# Properties predicted by machine learning for possibly hypothetical materials (not simulated directly)

Task: estimate the ML-DFT-HSE06 result for SrSF6 (C2).
Answer: estimated band gap 6.13 eV

Q: What does ML-GW (G₀W₀@r²SCAN) give for MgHg2Se3 (Cmc21)?
A: The estimated band gap is 1.25 eV.